Rough figures, taken from calculations and perturbed at random.

Question: For diffusion of interstitial Zn in tetragonal ZrO$_{2}$ (P4$_{2}$/nmc, tetragonal, neutral) (remark: The r2SCAN search in the smaller supercell gave a path whose top lies 0.3 eV above this path's highest saddle in that same cell; With this defect the whole of the smaller supercell can distort from the tetragonal structure, and fall in r2SCAN by 1.5 eV; The lowest form's or the saddle's largest moves, in the smaller cell and then in HSE06, add up to over 0.8 Å, so HSE06's value is less sure), what is the upper bound on the migration barrier (in all three dimensions) in approximate DFT (r2SCAN)? Answer: 1.62 eV.
Q: What is the approximate DFT (r2SCAN) upper bound on the migration barrier (in all three dimensions) for diffusion of Zn-site Si via Zn vacancies in hexagonal ZnO (P6$_{3}$mc, wurtzite, neutral)? A: about 2.9 eV.
The entry for Re migration by the vacancy mechanism in TaN (P-6m2, WC-type, on Ta's site, paired with a vacancy of Ta) records the approximate DFT (r2SCAN) upper bound on the migration barrier (in all three dimensions) as about 3.87 eV.
With approximate DFT (r2SCAN), the upper bound on the migration barrier (in all three dimensions) for F migration by the interstitial mechanism in ZrO2 (P21/c, monoclinic, charge +1) (remark: The r2SCAN search in 96 sites also met a path whose top is at only about 1.8 eV; The lowest form's or the saddle's largest moves, in the smaller cell and then in HSE06, add up to over 0.8 Å, so HSE06's value is less sure; At the highest saddle the closed shell isn't the lowest electronic state; If the spin changes on the way, to 2 unpaired electrons, the barrier in r2SCAN could be as low as 1.91 eV) is about 2.7 eV.
Density functional theory with approximate DFT (r2SCAN) puts the upper bound on the migration barrier (in all three dimensions) for diffusion of O-site Cl via O vacancies in monoclinic Ga$_{2}$O$_{3}$ (C2/m, β-phase, +1 charge state) at about 4.27 eV.
For reference, the approximate DFT (r2SCAN) upper bound on the migration barrier (in all three dimensions) for diffusion of interstitial Ge in orthorhombic YF$_{3}$ (Pnma, orthorhombic, neutral) is about 0.9 eV.
Modelling diffusion of interstitial Mn in monoclinic HfZrO$_{4}$ (Pc, ordered ferroelectric, neutral, unpaired electrons: 1) (remark: If the spin changes on the way, to 3 unpaired electrons, the barrier in r2SCAN could be as low as 1.76 eV; If the spin changes on the way, to 3 unpaired electrons, the barrier in HSE06 could be as low as 1.50 eV) with approximate DFT (r2SCAN), one finds that the upper bound on the migration barrier (in all three dimensions) is about 3.66 eV.
For diffusion of interstitial F in hexagonal WSe$_{2}$ (P6$_{3}$/mmc, bulk 2H, -1 charge state) (remark: r2SCAN's barrier changed by -0.10 eV from the smaller supercell to the larger, so it may not be converged in the cell's size), the upper bound on the migration barrier (in all three dimensions) at the approximate DFT (r2SCAN) level of theory is 4.21 eV.
For diffusion of interstitial Mg in tetragonal HfSiO$_{4}$ (I4$_{1}$/amd, zircon-type, +2 charge state), the upper bound on the migration barrier (in all three dimensions) expected from approximate DFT (r2SCAN) is 2.3 eV.
The approximate DFT (r2SCAN) data give the upper bound on the migration barrier (in all three dimensions) for diffusion of interstitial Sb in tetragonal InGaAs$_{2}$ (P$\bar{4}$m2, ordered zinc-blende, +1 charge state) (remark: The search reached its limit of time before it had tried every likely hop, so a lower path is likelier than usual) as 1.4 eV.
Within approximate DFT (r2SCAN), the upper bound on the migration barrier (in all three dimensions) for diffusion of interstitial Na in hexagonal SiC (P6$_{3}$mc, 4H, +1 charge state) comes to 3.69 eV.
The approximate DFT (r2SCAN) upper bound on the migration barrier (in all three dimensions) for H migration by the interstitial mechanism in BeO (P63mc, wurtzite, charge +1) is about 1.0 eV.
Approximate DFT (r2SCAN) predicts the upper bound on the migration barrier (in all three dimensions) for Ta migration by the interstitial mechanism in HfSiO4 (I41/amd, zircon-type, charge +2, unpaired electrons: 1) to be about 2.35 eV.
Turning to diffusion of Hf-site Sr via Hf vacancies in orthorhombic HfO$_{2}$ (Pca2$_{1}$, polar orthorhombic, -6 charge state), the approximate DFT (r2SCAN) upper bound on the migration barrier (within the (0 1 0) plane) amounts to 3.0 eV.
The approximate DFT (r2SCAN) value of the upper bound on the migration barrier (in all three dimensions) for Y migration by the vacancy mechanism in AlN (P63mc, wurtzite, on Al's site, paired with a vacancy of Al, charge -3) is about 3.1 eV.
Here the upper bound on the migration barrier (in all three dimensions) for diffusion of interstitial Ar in hexagonal AlN (P6$_{3}$mc, wurtzite, neutral) (remark: r2SCAN's barrier changed by +0.46 eV from the smaller supercell to the larger, so it may not be converged in the cell's size) is given by approximate DFT (r2SCAN) as 3.5 eV.
